These calculated values have been blurred a little, so none is exact.

Density functional theory with approximate HSE06 puts the transition level above valence band (+1/0) for a complex of a boron substitutional on carbon and a boron substitutional on carbon ($\mathrm{B_{C}}$–$\mathrm{B_{C}}$) in 4H-carborundum at -0.05 eV.
The approximate r²SCAN+rVV10 with HSE06 band edges electron barrier from the lower sheet into the upper for the 2D heterostructure SnS/In2Se3-tet is about 0.7 eV.
Approximate HSE06 segregation energy (from the interior of GaN) for H as an interstitial at the interface of In0.25Ga0.75N on GaN(0001) (2.85×10¹⁴ per cm²): about -0.63 eV.
For the binding energy (positive if they attract) (Ba_Hf(0) + La_Hf(0) → Ba_Hf–La_Hf(0)) for a complex of a barium substitutional on hafnium and a lanthanum substitutional on hafnium ($\mathrm{Ba_{Hf}}$–$\mathrm{La_{Hf}}$) in monoclinic hafnium(IV) oxide (remark: the host may rearrange around Ba_Hf–La_Hf(0); the host may rearrange around Ba_Hf(0)), the approximate r2SCAN value is about 0.39 eV.
The approximate PBE0 data give the transition level above valence band (+1/0) for a complex of a lanthanum substitutional on hafnium and a tungsten substitutional on hafnium ($\mathrm{La_{Hf}}$–$\mathrm{W_{Hf}}$) in ordered Hf$_{0.5}$Zr$_{0.5}$O$_2$ (Pc, monoclinic, an ordered alloy) as about 3.1 eV.
For a complex of a calcium substitutional on gallium and a calcium substitutional on gallium ($\mathrm{Ca_{Ga}}$–$\mathrm{Ca_{Ga}}$) in gallium mononitride (GaN), the binding energy (positive if they attract) (between neutral defects) expected from approximate HSE06 is 0.1 eV.
Next is S for Si in the film (site 1, with 2 Ti and 4 Si as neighbours) at a contact of amorphous Ti0.50Si0.50 on Si, wide sample 2, where approximate r²SCAN (VASP, unrelaxed) puts the segregation energy from the bulk at -1.38 eV.
Based on approximate r²SCAN (VASP, on a learned potential's structure, coarse mesh), the segregation energy per defect for a Σ5(210) grain boundary in rhodium with boron occupying interstice 1 and phosphorus replacing the host atom at the spacious site is estimated at about -1.38 eV.
Result for substitutional As on the N site at the AlN/GaN(0001) interface (0.71×10¹⁴ per cm²), approximate r2SCAN level, shift of the band offsets (AlN less GaN): about -0.07 eV.
System: a complex of nitrogen at an interstitial site and oxygen at an interstitial site ($\mathrm{N_{i}}$–$\mathrm{O_{i}}$) in elemental silicon (Si); functional: approximate r2SCAN; metastable transition level above valence band (0/-1): about 0.8 eV.
The table lists the approximate r2SCAN energy relative to the main interface site (in place of Si, in the first atomic layer of Si0.75Ge0.25) for sulfur substituted for germanium or silicon at the interface of Si$_{0.75}$Ge$_{0.25}$ grown on Si(001) (1.69×10¹⁴ per cm²) (remark: the alloy is an ordered stand-in) as 0.01 eV.
